Estimated by a model fitted to DFT

{"compound": "wurtzite BeO", "system": "B on Be's site next to B on Be's site", "method": "estimated HSE06", "remark": "shallow levels aren't counted", "transition level for +2/0 relative to the VBM [eV]": 6.13}
{"compound": "α-quartz SiO2", "system": "copper on the silicon site paired with an extra, interstitial fluorine atom", "method": "ML-HSE06", "binding energy (attraction positive) for Cu_Si(0) + F_i(0) → Cu_Si–F_i(0) [eV]": 1.63}
{"compound": "GaP", "space_group": "F-43m", "system": "Re migration by the interstitial mechanism, zinc-blende, charge +2", "method": "ML-estimated r2SCAN", "kinetic barrier to long-range diffusion [eV]": 1.44}
{"compound": "silicon", "system": "complex of a H atom at an interstitial site and an extra, interstitial Mn atom", "method": "estimated HSE06", "complex binding energy, H_i(-1) + Mn_i(+1) → H_i–Mn_i(0) [eV]": 1.9}